Estimates for ideal, clean interfaces

Q: What does estimated r²SCAN+rVV10 give for the AuSn (101̄1) (P6₃/mmc)/TaAs (001) (I4₁md) interface?
A: The work of separation (WoS) is 2.9 J m⁻².

Task: estimate the estimated r²SCAN+rVV10 result for P4/mmm TiAl(101) on C2/m NbTe2(20-1).
Answer: work of separation (WoS) 1.3 J m⁻²

Task: estimate the estimated r²SCAN+rVV10 result for the NdZn (111) (Pm3̄m)/Sb (0001) (R3̄m) interface.
Answer: work of separation (WoS) 1.8 J m⁻²

Q: What does estimated r²SCAN+rVV10 give for the Sb₂Te₃ (0001) (R3̄m)/TlF (100) (Pbcm) interface?
A: The work of separation (WoS) is 0.3 J m⁻².

Task: estimate the estimated r²SCAN+rVV10 result for P63/mmc Lu(10-11) on P6/mmm TiB2(10-11).
Answer: work of separation (WoS) 3.4 J m⁻²

Task: estimate the estimated r²SCAN+rVV10 result for P63/mmc Ti2GaC(0001) on P21/c TaON(100) (remark: this method failed a lab check: work of separation).
Answer: work of separation (WoS) 3.9 J m⁻²

Task: estimate the estimated r²SCAN+rVV10 result for the TaAs₂ (201̄) (C2/m)/Ho (101̄1) (P6₃/mmc) interface.
Answer: work of separation (WoS) 3.3 J m⁻²

Task: estimate the estimated r²SCAN+rVV10 result for the ScB₁₂ (111) (Fm3̄m)/Tc (0001) (P6₃/mmc) interface.
Answer: work of separation (WoS) 6.1 J m⁻²

Q: What does estimated r²SCAN+rVV10 give for the MnPt (001) (P4/mmm)/Pt (111) (Fm3̄m) interface?
A: The work of separation (WoS) is 5 J m⁻².

Q: What does estimated r²SCAN+rVV10 give for I41/amd WB(001) on Pm-3n V3Sn(100)?
A: The work of separation (WoS) is 4.2 J m⁻².

Task: estimate the estimated r²SCAN+rVV10 result for the NiGe (101) (Pnma)/Pt₂Te₃ (0001) (R3̄m) interface.
Answer: work of separation (WoS) 1.3 J m⁻²

Q: What does estimated r²SCAN+rVV10 give for the Cr₃C (011) (Pnma)/HfZrO₄ (001) (P1̄) [baddeleyite (001)] interface (remark: this method failed a lab check: work of separation)?
A: The work of separation (WoS) is 2.7 J m⁻².